| Compound | Method | Remark | ⟨CN⟩ |
|---|---|---|---|
| amorphous Al85P8Bi7 | ML-r2SCAN | a learned potential made the glass | 9.0 |
| melt-quenched amorphous Te$_{0.48}$Se$_{0.34}$Sb$_{0.18}$ | ML-r2SCAN+rVV10 | a learned potential made the glass | 2.4 |
| a-Co$_{0.74}$Ta$_{0.14}$Si$_{0.12}$ | ML-r2SCAN | a learned potential made the glass | 12.5 |
| melt-quenched amorphous S$_{0.45}$Se$_{0.36}$Nb$_{0.19}$ | ML-r2SCAN+rVV10 | a learned potential made the glass | 3.0 |